| compound | space group | method | result |
|---|---|---|---|
| Y2CuSi3 | Cmce | ML-r2SCAN | average linear thermal expansion coefficient at room temperature 10.6 ppm/K |
| BeSnSb2 | I-42d | ML-r²SCAN+rVV10 | average linear thermal expansion coefficient at room temperature 6.4 ppm/K |
| Au3Ba4Si20 | No. 223 | ML-r²SCAN, quasi-harmonic to first order | average linear CTE at room temperature (r2SCAN) 8.7 ppm/K |
| CCo2Ta4 | No. 227 | ML-r²SCAN, quasi-harmonic to first order | average linear CTE at room temperature (r2SCAN) 6.1 ppm/K |
| AsFrO8P2 | No. 147 | ML-r2SCAN | average linear thermal expansion coefficient at room temperature 12.8 ppm/K |
| BiPr | No. 225 | ML-r²SCAN, quasi-harmonic to first order | average linear CTE at room temperature (r2SCAN) 10.7 ppm/K |
| Hf5S4 | I4/m | ML-r2SCAN | average linear thermal expansion coefficient at room temperature 9.1 ppm/K |
| Sc6Mg2O | P-3m1 | ML-r2SCAN | average linear thermal expansion coefficient at room temperature 11.8 ppm/K |
| MnAu2Zn6 | C2/m | ML-r²SCAN, quasi-harmonic to first order | average linear CTE at room temperature (r2SCAN) 19.7 ppm/K |
| Ga2N6W3 | No. 193 | ML-r²SCAN, quasi-harmonic to first order | average linear CTE at room temperature (r2SCAN) 5.5 ppm/K |
| GaLa3O6 | No. 36 | ML-r²SCAN, quasi-harmonic to first order | average linear CTE at room temperature (r2SCAN) 9.2 ppm/K |
| AlMn2P | No. 187 | ML-r²SCAN, quasi-harmonic to first order | average linear CTE at room temperature (r2SCAN) 13.1 ppm/K |
| Sr4Hf3O10 | I4/mmm | ML-r2SCAN | average linear thermal expansion coefficient at room temperature 7.8 ppm/K |
| Ag3In4KS8 | No. 141 | ML-r2SCAN | average linear thermal expansion coefficient at room temperature 17.0 ppm/K |
| O7Ru2W | No. 4 | ML-r2SCAN | average linear thermal expansion coefficient at room temperature 4.4 ppm/K |
| Na10Ni7Al12O36 | C2/m | ML-r2SCAN | average linear thermal expansion coefficient at room temperature 8.0 ppm/K |
| Lu3AlV3Zn3C4 | Pm-3m | ML-r²SCAN, quasi-harmonic to first order | average linear CTE at room temperature (r2SCAN) 8.5 ppm/K |
| Ge3Se2Te | No. 22 | ML-r²SCAN+rVV10 | average linear thermal expansion coefficient at room temperature 14.5 ppm/K |
| Au2InLuSnTh | No. 166 | ML-r²SCAN, quasi-harmonic to first order | average linear CTE at room temperature (r2SCAN) 10.9 ppm/K |
| BHf2Si | No. 109 | ML-r²SCAN, quasi-harmonic to first order | average linear CTE at room temperature (r2SCAN) 6.5 ppm/K |
| C2H2O4 | No. 61 | ML-r²SCAN, quasi-harmonic to first order | average linear CTE at room temperature (r2SCAN) 17.5 ppm/K |
| Ho9Sc4Nb9Co4C2 | F-43m | ML-r²SCAN, quasi-harmonic to first order | average linear CTE at room temperature (r2SCAN) 8.0 ppm/K |
| LaPd9Cu3 | C2/m | ML-r²SCAN, quasi-harmonic to first order | average linear CTE at room temperature (r2SCAN) 12.4 ppm/K |
| P3SnZn2 | No. 139 | ML-r²SCAN, quasi-harmonic to first order | average linear CTE at room temperature (r2SCAN) 12.3 ppm/K |
| Ca3TeO6 | P21/c | ML-r²SCAN, quasi-harmonic to first order | average linear CTE at room temperature (r2SCAN) 9.2 ppm/K |
| Ir4Mn | No. 87 | ML-r²SCAN, quasi-harmonic to first order | average linear CTE at room temperature (r2SCAN) 7.4 ppm/K |
| Au16BSr4Te3 | No. 129 | ML-r2SCAN | average linear thermal expansion coefficient at room temperature 18.4 ppm/K |
| Bi3O2Te3Ti3 | No. 146 | ML-r2SCAN | average linear thermal expansion coefficient at room temperature 14.2 ppm/K |
| AcC2Rh | No. 76 | ML-r2SCAN | average linear thermal expansion coefficient at room temperature 6.9 ppm/K |
| Al3GePd4 | No. 146 | ML-r²SCAN, quasi-harmonic to first order | average linear CTE at room temperature (r2SCAN) 12.2 ppm/K |
| AgISeV | No. 57 | ML-r²SCAN, quasi-harmonic to first order | average linear CTE at room temperature (r2SCAN) 19.6 ppm/K |
| GaSiMo | P21/m | ML-r2SCAN | average linear thermal expansion coefficient at room temperature 8.8 ppm/K |